Crystal, Space group, Theory, G [GPa]
Mg4Ge3Ga4, P2/m, ML-r2SCAN meta-GGA, 21.2
ScTa3, Pmm2, ML-r2SCAN meta-GGA, 53
orthorhombic neodymium aluminum telluride (Nd3AlTe2), Immm, ML-r2SCAN meta-GGA, 31.3
tetragonal lithium thallium indium sulfide (Li4Tl3In3S10), I4/mcm, ML-r2SCAN meta-GGA, 16.8
tetragonal Ca8Y2In2Cu2Bi3, I4/m, ML-DFT (PBEsol), 22.8
orthorhombic MgPb(AsO4)(OH), P2_12_12_1, ML-r²SCAN+U, 36.1
Er4WN2O2, P4/mmm, ML-r2SCAN meta-GGA, 109
cubic intermetallic TiCu4Zn, F-43m, ML-r2SCAN meta-GGA, 72